Surrogate-model predictions

diamond cubic silicon, substitutional C atom adjacent to a substitutional P atom | ML-HSE06 hybrid DFT (remark: shallow levels aren't counted) | (-/0) thermodynamic transition level above the valence band edge: 0.89 eV
4H-silicon carbide, Ti substitutional on Si adjacent to a native C interstitial | surrogate HSE06 hybrid DFT (remark: shallow levels aren't counted) | (+/2+) thermodynamic transition level above the valence band edge: 0.94 eV
alpha-alumina (R-3c), As substitutional on O adjacent to a Sn substitutional on Al | ML-HSE06 hybrid DFT (remark: shallow levels aren't counted) | (3+/4+) thermodynamic transition level above the valence band edge: 1.02 eV
2H-molybdenum disulfide, Ge substitutional on Mo adjacent to a Mn substitutional on Mo | surrogate HSE06 hybrid DFT (remark: shallow levels aren't counted) | (2-/-) thermodynamic transition level above the valence band edge: 1.25 eV
wurtzite gallium nitride (P6_3mc), Ga vacancy defect adjacent to interstitial Li | ML-HSE06 hybrid DFT (remark: shallow levels aren't counted) | (2-/-) thermodynamic transition level above the valence band edge: 1.47 eV
wurtzite AlN (P63mc), Ba on Al's site next to Ga on Al's site | estimated HSE06 hybrid DFT (remark: shallow levels aren't counted) | (+/2+) thermodynamic transition level above the valence band edge: 0.2 eV
hafnium oxide (Pca2_1), Mg substitutional on Hf adjacent to a Se substitutional on O | estimated HSE06 hybrid DFT (remark: shallow levels aren't counted) | (2-/0) thermodynamic transition level above the valence band edge: 2.42 eV
zinc-blende aluminum arsenide, Sn substitutional on Al adjacent to interstitial Mn | ML-estimated HSE06 hybrid DFT (remark: shallow levels aren't counted) | (0/+) thermodynamic transition level above the valence band edge: 1.92 eV
sinoite (disilicon dinitride oxide), Mg substitutional on Si adjacent to an O antisite on the Si site | ML-HSE06 hybrid DFT (remark: shallow levels aren't counted) | (2-/-) thermodynamic transition level above the valence band edge: 3.14 eV
α-quartz silica, Zr substitutional on Si adjacent to interstitial N | ML-estimated HSE06 hybrid DFT (remark: shallow levels aren't counted) | (0/+) thermodynamic transition level above the valence band edge: 2.68 eV
monoclinic zirconia (P2_1/c), Ta substitutional on Zr adjacent to interstitial Cr | estimated HSE06 hybrid DFT (remark: shallow levels aren't counted) | (-/0) thermodynamic transition level above the valence band edge: 4.79 eV
hexagonal lanthanum oxide, Ba substitutional on La adjacent to a Ga substitutional on La | surrogate HSE06 hybrid DFT (remark: shallow levels aren't counted) | (-/0) thermodynamic transition level above the valence band edge: 0.93 eV
cubic yttrium oxide (Ia-3), Na substitutional on Y adjacent to interstitial H | ML-predicted HSE06 hybrid DFT (remark: shallow levels aren't counted) | (0/+) thermodynamic transition level above the valence band edge: 0.72 eV
diamond-cubic Ge (Fd-3m), O on Ge's site next to Sn on Ge's site | ML-predicted HSE06 hybrid DFT (remark: shallow levels aren't counted) | (0/+) thermodynamic transition level above the valence band edge: 0.28 eV
ordered Hf0.5Zr0.5O2 (Pc), Cd substitutional on Hf adjacent to a Si substitutional on Zr, ordered alloy phase | estimated HSE06 hybrid DFT (remark: shallow levels aren't counted) | (-/0) thermodynamic transition level above the valence band edge: 1.18 eV
MgO (Fm-3m), Be on Mg's site next to a vacancy of Mg | surrogate HSE06 hybrid DFT (remark: shallow levels aren't counted) | (0/+) thermodynamic transition level above the valence band edge: 0.49 eV
rutile titanium dioxide (P4_2/mnm), Ba substitutional on Ti adjacent to a Hf substitutional on Ti | ML-estimated HSE06 hybrid DFT (remark: shallow levels aren't counted) | (2-/0) thermodynamic transition level above the valence band edge: 1.01 eV
IGZO (P2/m), Cd substitutional on Zn adjacent to a Zn vacancy defect, ordered alloy phase | estimated HSE06 hybrid DFT (remark: shallow levels aren't counted) | (+/2+) thermodynamic transition level above the valence band edge: 0.36 eV
wurtzite zinc oxide (P6_3mc), Mn substitutional on Zn adjacent to a S substitutional on O | surrogate HSE06 hybrid DFT (remark: shallow levels aren't counted) | (0/+) thermodynamic transition level above the valence band edge: 1.11 eV
rutile SnO2 (P42/mnm), F on O's site next to I on O's site | estimated HSE06 hybrid DFT (remark: shallow levels aren't counted) | (2+/4+) thermodynamic transition level above the valence band edge: 0.1 eV
hafnon (hafnium silicate), Be substitutional on Hf adjacent to a P substitutional on Si | ML-predicted HSE06 hybrid DFT (remark: shallow levels aren't counted) | (-/0) thermodynamic transition level above the valence band edge: 1.01 eV
zinc-blende gallium phosphide (F-43m), Ti substitutional on Ga adjacent to an Y substitutional on Ga | ML-estimated HSE06 hybrid DFT (remark: shallow levels aren't counted) | (-/0) thermodynamic transition level above the valence band edge: 1.93 eV
beta-gallium oxide, Mo substitutional on Ga adjacent to interstitial Mn | ML-predicted HSE06 hybrid DFT (remark: shallow levels aren't counted) | (+/2+) thermodynamic transition level above the valence band edge: 2.69 eV
calcium fluoride (Fm-3m), P substitutional on Ca adjacent to interstitial Li | ML-predicted HSE06 hybrid DFT (remark: shallow levels aren't counted) | (0/2+) thermodynamic transition level above the valence band edge: 5.75 eV